Task: estimate the ML-r2SCAN result for Si<sub>0.87</sub>Al<sub>0.13</sub>O<sub>0.77</sub>N<sub>0.77</sub> glass (remark: a learned potential made the glass).
Answer: static dielectric constant ε<sub>0</sub> 6.70

Q: What does ML-r2SCAN give for SnO<sub>2</sub>–HfO<sub>2</sub> glass (61 mol% SnO<sub>2</sub>, 39 mol% HfO<sub>2</sub>) (remark: a learned potential made the glass)?
A: The static dielectric constant ε<sub>0</sub> is 16.0.

Q: What does ML-r2SCAN give for Al₂O₃–SiO₂–WO₃ glass (36.1 mol% Al₂O₃, 55.8 mol% SiO₂, 8.2 mol% WO₃) (remark: a learned potential made the glass)?
A: The static dielectric constant ε<sub>0</sub> is 6.07.

Q: What does ML-r2SCAN give for (Ta<sub>2</sub>O<sub>5</sub>)<sub>0.595</sub>(MgO)<sub>0.215</sub>(WO<sub>3</sub>)<sub>0.132</sub>(Bi<sub>2</sub>O<sub>3</sub>)<sub>0.058</sub> glass (remark: a learned potential made the glass)?
A: The static dielectric constant ε<sub>0</sub> is 18.0.

Q: What does ML-r2SCAN give for amorphous As41Sb9Ge8Te42 (remark: a learned potential made the glass)?
A: The static dielectric constant ε<sub>0</sub> is 24.9.

Task: estimate the ML-r2SCAN result for amorphous Si93K7 oxide (remark: a learned potential made the glass).
Answer: static dielectric constant ε<sub>0</sub> 4.27

Q: What does ML-r2SCAN give for (HfO<sub>2</sub>)<sub>0.663</sub>(CaO)<sub>0.25</sub>(P<sub>2</sub>O<sub>5</sub>)<sub>0.087</sub> glass (remark: a learned potential made the glass)?
A: The static dielectric constant ε<sub>0</sub> is 14.1.

Q: What does ML-r2SCAN give for (Ga<sub>2</sub>O<sub>3</sub>)<sub>0.94</sub>(P<sub>2</sub>O<sub>5</sub>)<sub>0.06</sub> glass (remark: a learned potential made the glass)?
A: The static dielectric constant ε<sub>0</sub> is 10.5.

Q: What does ML-r2SCAN give for (Y<sub>2</sub>O<sub>3</sub>)<sub>0.399</sub>(SiO<sub>2</sub>)<sub>0.601</sub> glass (remark: a learned potential made the glass)?
A: The static dielectric constant ε<sub>0</sub> is 12.0.

Task: estimate the ML-r2SCAN result for (ZrO<sub>2</sub>)<sub>0.524</sub>(GeO<sub>2</sub>)<sub>0.406</sub>(Ta<sub>2</sub>O<sub>5</sub>)<sub>0.043</sub>(Bi<sub>2</sub>O<sub>3</sub>)<sub>0.027</sub> glass (remark: a learned potential made the glass).
Answer: static dielectric constant ε<sub>0</sub> 15.6

Q: What does ML-r2SCAN give for Zr<sub>39</sub>Sn<sub>7</sub>Te<sub>54</sub> glass (at.%) (remark: a learned potential made the glass)?
A: The static dielectric constant ε<sub>0</sub> is 21.8.

Task: estimate the ML-r2SCAN result for (TiO<sub>2</sub>)<sub>0.65</sub>(CaO)<sub>0.35</sub> glass (remark: a learned potential made the glass).
Answer: static dielectric constant ε<sub>0</sub> 22.1